{"compound": "amorphous Mo oxynitride with 50% N", "method": "ML-r2SCAN+rVV10", "remark": "a learned potential made the glass", "density (d) [g/cm³]": 5.81}
{"compound": "amorphous Si45P41Al14 oxide", "method": "ML-r2SCAN+rVV10", "remark": "a learned potential made the glass", "density (d) [g/cm³]": 2.35}